Surrogate-model predictions

{"formula": "AlN (aluminium nitride)", "case": "O_N-Sn_Al pair", "xc": "surrogate DFT-HSE06", "binding energy (positive if they attract) (O_N(+1) + Sn_Al(+1) → O_N–Sn_Al(+2)) [eV]": -0.88}
{"formula": "4H-carborundum", "case": "Mo_Si-Te_Si pair", "xc": "ML-estimated DFT-HSE06", "binding energy (positive if they attract) (Fermi level at the conduction band's bottom) [eV]": 0.59}
{"formula": "GaN (gallium(III) nitride)", "case": "Li_Ga-V_Ga pair", "xc": "ML-predicted DFT-HSE06", "remark": "shallow levels aren't counted", "transition level below conduction band (-3/-4) [eV]": 0.59}
{"formula": "monoclinic ZrO2", "sg": "P21/c", "case": "F on O's site next to Li on Zr's site", "xc": "ML-predicted DFT-HSE06", "remark": "shallow levels aren't counted", "transition level below conduction band (+1/0) [eV]": 4.37}
{"formula": "monoclinic hafnium dioxide", "sg": "#14", "case": "C_Hf-Ca_Hf pair", "xc": "surrogate DFT-HSE06", "binding energy (positive if they attract) (between neutral defects) [eV]": 1.67}
{"formula": "Si (elemental silicon)", "case": "Co_i-N_i pair", "xc": "surrogate DFT-HSE06", "binding energy (positive if they attract) (Co_i(+1) + N_i(-1) → Co_i–N_i(0)) [eV]": 1.56}
{"formula": "HfZrO4 (hafnium zirconate)", "sg": "#7", "case": "Y_Hf-N_i pair, an ordered alloy", "xc": "ML-predicted DFT-HSE06", "binding energy (positive if they attract) (Y_Hf(-1) + N_i(+1) → Y_Hf–N_i(0)) [eV]": 0.39}
{"formula": "theta-aluminium oxide", "case": "Y_Al-Zr_Al pair", "xc": "estimated DFT-HSE06", "binding energy (positive if they attract) (Y_Al(0) + Zr_Al(+1) → Y_Al–Zr_Al(+1)) [eV]": 0.1}